Estimated by a model fitted to DFT

P42/mnm SnO2(101) on R-3m KLaTe2(01-12) | ML-r²SCAN+rVV10 | interface separation energy: 1.37 J/m²